Machine-learning estimates for known or invented materials (not calculations).

* amorphous As43Sb17Sn10Te30: ML-r2SCAN with HSE06's shift (remark: a learned potential made the glass; this method failed a lab check) predicted Tauc gap 0.37 eV
* amorphous Si52Ba35Zr13 oxynitride with 87% N: ML-r2SCAN with HSE06's shift (remark: a learned potential made the glass; this method failed a lab check) predicted Tauc gap 3.12 eV
* a-B₀.₅₉Ge₀.₄₁O₁.₂₄N₀.₃₁: ML-r2SCAN with HSE06's shift (remark: a learned potential made the glass; this method failed a lab check) predicted Tauc gap 4.65 eV
* amorphous Hf81Zr19 oxynitride with 50% N: ML-r2SCAN with HSE06's shift (remark: a learned potential made the glass; this method failed a lab check) predicted Tauc gap 3.13 eV
* a-Sb₆₆Se₁₈Te₁₆: ML-r2SCAN with HSE06's shift (remark: a learned potential made the glass; this method failed a lab check) predicted Tauc gap 0.35 eV
* amorphous Si54Ge42Zn4 oxide: ML-r2SCAN with HSE06's shift (remark: a learned potential made the glass; this method failed a lab check) predicted Tauc gap 5.52 eV
* a-SnO₂-SiO₂-WO₃ (16 mol% SiO₂ and 13 mol% WO₃, balance SnO₂): ML-r2SCAN with HSE06's shift (remark: a learned potential made the glass; this method failed a lab check) predicted Tauc gap 3.28 eV
* amorphous Sb51Te21Se28: ML-r2SCAN with HSE06's shift (remark: a learned potential made the glass; this method failed a lab check) predicted Tauc gap 0.63 eV
* a-P₂O₅-HfO₂ (37 mol% P₂O₅, balance HfO₂): ML-r2SCAN with HSE06's shift (remark: a learned potential made the glass; this method failed a lab check) predicted Tauc gap 6.33 eV
* amorphous In43W25Sn18Zn14 oxide: ML-r2SCAN with HSE06's shift (remark: a learned potential made the glass; this method failed a lab check) predicted Tauc gap 3.46 eV
* a-La₂O₃-HfO₂-ZrO₂ (41.8 mol% La₂O₃ and 12.8 mol% ZrO₂, balance HfO₂): ML-r2SCAN with HSE06's shift (remark: a learned potential made the glass; this method failed a lab check) predicted Tauc gap 5.27 eV
* amorphous Al44N23Si22K11 oxide: ML-r2SCAN with HSE06's shift (remark: a learned potential made the glass; this method failed a lab check) predicted Tauc gap 5.09 eV
* amorphous Nb66Si20Ta14 oxide: ML-r2SCAN with HSE06's shift (remark: a learned potential made the glass; this method failed a lab check) predicted Tauc gap 4.31 eV
* a-ZrO₂-CaO-Al₂O₃ (33.7 mol% CaO and 5.3 mol% Al₂O₃, balance ZrO₂): ML-r2SCAN with HSE06's shift (remark: a learned potential made the glass; this method failed a lab check) predicted Tauc gap 5.32 eV
* amorphous Hf57Si43 oxide: ML-r2SCAN with HSE06's shift (remark: a learned potential made the glass; this method failed a lab check) predicted Tauc gap 5.88 eV
* amorphous As34Sb25Se41: ML-r2SCAN with HSE06's shift (remark: a learned potential made the glass; this method failed a lab check) predicted Tauc gap 1.03 eV
* amorphous Si49Ge38Ni13 oxide: ML-r2SCAN with HSE06's shift (remark: a learned potential made the glass; this method failed a lab check) predicted Tauc gap 5.36 eV
* a-ZnO-SiO₂-ZrO₂ (40 mol% SiO₂ and 18 mol% ZrO₂, balance ZnO): ML-r2SCAN with HSE06's shift (remark: a learned potential made the glass; this method failed a lab check) predicted Tauc gap 5.00 eV
* amorphous Hf57Si34Nb9 oxide: ML-r2SCAN with HSE06's shift (remark: a learned potential made the glass; this method failed a lab check) predicted Tauc gap 4.66 eV
* a-Se₃₅Ge₂₇Sb₂₆In₁₂: ML-r2SCAN with HSE06's shift (remark: a learned potential made the glass; this method failed a lab check) predicted Tauc gap 0.39 eV
* a-TiO₂-La₂O₃-Ga₂O₃ (22 mol% La₂O₃ and 3.8 mol% Ga₂O₃, balance TiO₂): ML-r2SCAN with HSE06's shift (remark: a learned potential made the glass; this method failed a lab check) predicted Tauc gap 4.37 eV
* a-MgO-Al₂O₃-GeO₂ (22 mol% Al₂O₃ and 15.9 mol% GeO₂, balance MgO): ML-r2SCAN with HSE06's shift (remark: a learned potential made the glass; this method failed a lab check) predicted Tauc gap 4.50 eV
* amorphous Ge68Zr25La7 oxide: ML-r2SCAN with HSE06's shift (remark: a learned potential made the glass; this method failed a lab check) predicted Tauc gap 5.04 eV
* a-Ag₄₉S₃₂Ge₁₉: ML-r2SCAN with HSE06's shift (remark: a learned potential made the glass; this method failed a lab check) predicted Tauc gap 1.19 eV